TmMg(100) (Pm-3m)/AlP(110) (F-43m) interface | ML-r2SCAN+rVV10 with HSE06 band edges (remark: this method failed a lab check; 4f levels left out) | n-SBH 0.6 eV